Estimates, from a fitted model

Recall: the ML-estimated total thermal conductivity of Gd0.3Y1.7O3 is 4.91 W/(m K).

"Zr6CoBi1.6P0.4","ML-estimated thermal conductivity κ","8 W/mK"

I4/mmm Cs(CdP)2? ML-estimated thermal conductivity is 1.37 W/(m K).

Does anyone have the ML-estimated thermal conductivity λ of Zr6Cr20P13 handy?
It's 4.1 W/(m K).

Product: V2ZnS6
ML-estimated thermal conductivity k: 3.6 W/m·K

Q: What is the ML-estimated total thermal conductivity of AgAs0.6P1.4?
A: 0.9 W/(m K).

entry: Fe3Ge2Te6 | ML-estimated thermal conductivity λ | 1.3 W m⁻¹ K⁻¹

# room-temperature ML-estimated room-temperature thermal conductivity for Fe0.99Mn0.01Pb2
value = '17.6 W/m·K'